Estimated by a model fitted to DFT

| Formula | Functional | Remark | W_sep [J/m²] |
|---|---|---|---|
| P6/mmm NdGa2(10-11) on I4/mmm Pt2Si(101) | ML-estimated r²SCAN+rVV10 | - | 2.78 |
| P6/mmm ThIr5(10-10) on P63/mmc Ho(10-11) | ML-estimated r²SCAN+rVV10 | - | 4.53 |
| cubic YSb (100) grown on monoclinic As2S3 (010) | ML-estimated r²SCAN+rVV10 | this method failed a lab check: work of separation | 0.52 |
| hexagonal WC (10-11) grown on trigonal CaI2 (0001) | ML-estimated r²SCAN+rVV10 | this method failed a lab check: work of separation | 0.43 |
| cubic Pt (110) grown on hexagonal Ti (0001) | ML-estimated r²SCAN+rVV10 | - | 6.48 |
| tetragonal NbIr (110) grown on hexagonal MgB2 (10-11) | ML-estimated r²SCAN+rVV10 | - | 4.32 |
| orthorhombic Co2Si (100) grown on tetragonal MoSi2 (001) | ML-estimated r²SCAN+rVV10 | - | 5.1 |
| cubic Co2MnGe (110) grown on orthorhombic PdSe2 (001) | ML-estimated r²SCAN+rVV10 | this method failed a lab check: work of separation | 1.65 |
| Au(001) on LaScO3(010) (orthorhombic perovskite structure) | ML-estimated r²SCAN+rVV10 | this method failed a lab check: a work of adhesion's change between two substrates | 1.23 |
| orthorhombic NdScO3 (100) grown on orthorhombic LaCrO3 (100) | ML-estimated r²SCAN+rVV10 | - | 3.22 |
| hexagonal YB2 (10-11) grown on tetragonal CaWO4 (101) | ML-estimated r²SCAN+rVV10 | this method failed a lab check: work of separation | 1.3 |
| cubic ZrMo2 (111) grown on cubic NdPt2 (111) | ML-estimated r²SCAN+rVV10 | - | 4.98 |
| cubic Pt (100) grown on tetragonal Zn3P2 (001) | ML-estimated r²SCAN+rVV10 | this method failed a lab check: work of separation | 3.18 |
| cubic HoTe (100) grown on orthorhombic V3B4 (110) | ML-estimated r²SCAN+rVV10 | - | 2.1 |
| tetragonal Nb3B2 (111) grown on cubic LaMg (100) | ML-estimated r²SCAN+rVV10 | - | 2.79 |
| orthorhombic NiSi (001) grown on hexagonal LaCu2 (10-11) | ML-estimated r²SCAN+rVV10 | - | 3 |